Surrogate-model predictions

- Si-I, F_Si-F_i complex: estimated HSE06 pair binding energy for a Fermi level at mid-gap 2.63 eV
- germanium, Al_Ge-Ti_Ge complex: ML-predicted HSE06 reaction energy gain for Al_Ge(-1) + Ti_Ge(0) → Al_Ge–Ti_Ge(-1) -0.1 eV
- baddeleyite-type HfO2, nearest-neighbour pair of substitutional Ti on the Hf site and P substituting for O: ML-HSE06 neutral-state association energy 0.76 eV
- zinc-blende GaAs, La atom occupying a Ga site paired with a Lu atom occupying a Ga site: estimated HSE06 E_B (neutral) -0.04 eV
- bulk hexagonal BN, La atom occupying a B site next to Si on the B site: estimated HSE06 binding energy (positive if they attract) (La_B(0) + Si_B(+1) → La_B–Si_B(+1)) 0.62 eV
- 4H-SiC (P63mc), Ge-on-C substitution with C at a site normally held by Si as its nearest neighbour: ML-predicted HSE06 neutral complex dissociation energy 1.46 eV
- diamond, single P atom replacing C and one O atom in an interstitial position side by side: ML-estimated HSE06 pair binding energy (P_C(+1) + O_i(0) → P_C–O_i(+1)) -0.08 eV
- corundum (Al2O3), substitutional Si on the O site directly beside Li on the Al sublattice: estimated HSE06 binding energy (positive if they attract) (Li_Al(-2) + Si_O(+4) → Li_Al–Si_O(+2)) 4.56 eV